- LaDyZn3Si in #166: ML-r2SCAN meta-GGA formation energy -0.52 eV/atom
- InGa3O6 in I41/acd: ML-r2SCAN meta-GGA formation energy -1.97 eV/atom
- Hf5AlCu3Au8 in #160: ML-r2SCAN meta-GGA formation energy -0.41 eV/atom
- Ag2GeS3 in Pnnm: ML-r²SCAN+rVV10 formation energy -0.26 eV/atom